# ML estimates

[ML-DFT (r2SCAN)] SnFeOSe in Pnma: energy offset of the next same-spin conduction band = 0.02 eV
[ML-r2SCAN+rVV10] Al1 In1 S2 Se2 Zn1 in P1, at a temperature of 300 K: lattice thermal conductivity at a crystallite size of 100 nm = 3.58 W/(m K)
[ML-DFT (r2SCAN)] MnNiP4 in P2/m: elastic stiffness C44 = 104.9 GPa
[ML-DFT (r2SCAN)] CaMgS2 in Pnma: splitting of the top two valence bands = 0.008 eV
[ML-r2SCAN+U] CaCu2O5 in Pmmn, at 300 K: 90% quantile of the κ_L-weighted phonon frequency distribution = 200 cm⁻¹
[ML-DFT (r2SCAN)] Au2 Ca2 Sn3 in Cmcm: optical absorption per unit volume of a small spherical particle in water between 400 and 700 nm = 13.4 μm²/μm³
[ML-DFT (r2SCAN)] (0001)-oriented Ag1 Ga1 S2 surface in P3m1: energy of filled surface states above the top of the valence band = 0.208 eV
[ML-r2SCAN+U] As2 Fe1 K2 O7 in P-42_1m, neutral Fe vacancy, in the iron-rich limit: change in net magnetic moment = 3.72 Bohr magnetons